Surrogate-model predictions

I4/mcm W5Si3(110) on P63/mcm Zr5Ge3(10-10) by ML-estimated r²SCAN+rVV10 → W<sub>sep</sub> 3.92 J/m²
Ce(111) on an Al<sub>2</sub>O<sub>3</sub>(01−12) (corundum structure) substrate by ML-estimated r²SCAN+rVV10 (remark: this method failed a lab check: a work of adhesion's change between two substrates) → W<sub>sep</sub> 1.6 J/m²
ScAl<sub>3</sub>N<sub>4</sub>(010) [wurtzite (11-20)]/K<sub>3</sub>P(10-10) interface by ML-estimated r²SCAN+rVV10 → W<sub>sep</sub> 0.72 J/m²
NbGe<sub>2</sub>(0001)/K(111) interface by ML-estimated r²SCAN+rVV10 → W<sub>sep</sub> 0.89 J/m²
Pt(110)/TlErS<sub>2</sub>(0001) interface by ML-estimated r²SCAN+rVV10 (remark: this method failed a lab check: work of separation) → W<sub>sep</sub> 1.29 J/m²
Nb(110)/ZnTe(100) interface by ML-estimated r²SCAN+rVV10 (remark: this method failed a lab check: work of separation) → W<sub>sep</sub> 1.84 J/m²
Pt(110)/YCo<sub>5</sub>(10-10) interface by ML-estimated r²SCAN+rVV10 → W<sub>sep</sub> 4.53 J/m²
Ga(010) on a MoC(10−10) (tungsten carbide structure) substrate by ML-estimated r²SCAN+rVV10 (remark: this method has passed no lab check, and failed one on pairs that react) → W<sub>sep</sub> 2.68 J/m²
R3m Sb2TeSe2(0001) on P-3m1 MgI2(0001) by ML-estimated r²SCAN+rVV10 → W<sub>sep</sub> 0.24 J/m²
ZrN(100)/CoSi<sub>2</sub>(111) interface by ML-estimated r²SCAN+rVV10 → W<sub>sep</sub> 2.41 J/m²
Ba<sub>2</sub>ZnAs<sub>2</sub>(010)/LuNbO<sub>4</sub>(110) interface by ML-estimated r²SCAN+rVV10 → W<sub>sep</sub> 1.07 J/m²
Ta<sub>2</sub>Se<sub>3</sub>(10-1)/SrTiO<sub>3</sub>(110) interface by ML-estimated r²SCAN+rVV10 (remark: this method failed a lab check: work of separation) → W<sub>sep</sub> 0.63 J/m²
P63/mmc RhTe(10-10) on R-3c Zr3O(0001) by ML-estimated r²SCAN+rVV10 → W<sub>sep</sub> 3.24 J/m²
GaP(111)A/MgBe<sub>2</sub>N<sub>2</sub>(0001) interface by ML-estimated r²SCAN+rVV10 → W<sub>sep</sub> 0.51 J/m²
Cmmm Ta5B6(010) on I-42d CdSnAs2(101) by ML-estimated r²SCAN+rVV10 (remark: this method failed a lab check: work of separation) → W<sub>sep</sub> 1.68 J/m²
CuAl<sub>2</sub>(211)/PtSn<sub>2</sub>(110) interface by ML-estimated r²SCAN+rVV10 → W<sub>sep</sub> 1.76 J/m²
TiB<sub>2</sub>(0001)/Sn(100) interface by ML-estimated r²SCAN+rVV10 → W<sub>sep</sub> 3.32 J/m²
Fe(100)/SnF<sub>3</sub>(100) interface by ML-estimated r²SCAN+rVV10 (remark: this method failed a lab check: work of separation) → W<sub>sep</sub> 1.04 J/m²
TiB<sub>2</sub>(10-11)/NdS(100) interface by ML-estimated r²SCAN+rVV10 → W<sub>sep</sub> 1.87 J/m²
Ni(111) on a Li<sub>3</sub>PO<sub>4</sub>(010) (lithiophosphate structure) substrate by ML-estimated r²SCAN+rVV10 (remark: this method failed a lab check: a work of adhesion's change between two substrates) → W<sub>sep</sub> 0.76 J/m²
cubic ZnS(100)/BaMoO<sub>4</sub>(001) interface by ML-estimated r²SCAN+rVV10 → W<sub>sep</sub> 0.78 J/m²
Hf(0001) on a SiO<sub>2</sub>(110) (rutile structure) substrate by ML-estimated r²SCAN+rVV10 (remark: this method failed a lab check: a work of adhesion's change between two substrates) → W<sub>sep</sub> 2.15 J/m²
Pnma LaFeO3(100) on Fm-3m MgSe(100) by ML-estimated r²SCAN+rVV10 → W<sub>sep</sub> 1.06 J/m²
LaRh(001)/Sr(10-11) interface by ML-estimated r²SCAN+rVV10 → W<sub>sep</sub> 1.34 J/m²